Machine-learning estimates, not calculations

{"formula": "wurtzite ZnO", "sg": "No. 186", "case": "Y(Zn)-Y(Zn) complex", "xc": "surrogate HSE06", "binding energy of the complex for (Y(Zn)-Y(Zn))^+2 formed from Y(Zn)^+1 + Y(Zn)^+1 (> 0 is attractive) [eV]": -0.44}